Surrogate-model predictions for materials that may not exist.

Crystal, Symmetry, Method, Predicted energy gap [eV]
trigonal ordered In0.5Al0.5F3, P-31c, ML-HSE, 7.6